Neural-network predictions for known or invented materials.

compound	symmetry	theory	electron band mass [m₀]
Yb(OH)2Cl	No. 62	ML-r²SCAN+rVV10	28
Cu3(SeO4)2(OH)2	P43212	ML-r2SCAN meta-GGA	12.5
Mg6V3SbSe8S4	Pmmm	ML-r2SCAN meta-GGA	2.58
KSrCrCl6	P-31c	ML-r²SCAN+U+rVV10	25.0
NpTaS4	No. 13	ML-r2SCAN meta-GGA	1.06
Tl(NH3)4(OH)Cl2·2H2O	No. 2	ML-r²SCAN+U+rVV10	0.71
melilite-type Sr2MgGe2O7	-	ML-r2SCAN meta-GGA	0.43
Ge2As2S7	No. 33	ML-r2SCAN meta-GGA	1.25
AuZnGePN4	I-4	ML-HSE06 with spin-orbit coupling where it matters, over all directions	0.28
CaAlGeN3	P21	ML-r2SCAN meta-GGA	0.36
Ba2SrCu2ZnO6	P4/mmm	ML-r2SCAN meta-GGA	0.90
KLiPbF6	No. 163	ML-r2SCAN meta-GGA	1.28
InCoF6	No. 163	ML-r²SCAN+U	31
LiLa2MoO6	No. 14	ML-r²SCAN+U	3.6
LiSrScSe3	No. 63	ML-r2SCAN meta-GGA	0.63
MgMnGa4Se8	No. 81	ML-r²SCAN+rVV10	0.32
MgGa2Te2S2	No. 1	ML-r2SCAN meta-GGA	0.40
KCd(OCN)3	P-1	ML-r2SCAN meta-GGA	2.12
AgNi2SeO6	No. 1	ML-r²SCAN+U	2.70
Rb2PaTaO6	No. 5	ML-HSE06 with spin-orbit coupling where it matters, over all directions	14.6
In3CI3	P21/m	ML-r²SCAN+rVV10	0.37
Fr2Pu2VCrO12	No. 12	ML-r²SCAN+U	5.9
La3VO6	Cmc21	ML-r²SCAN+U	5.5
C21H21NO	No. 1	ML-r²SCAN+rVV10	6.6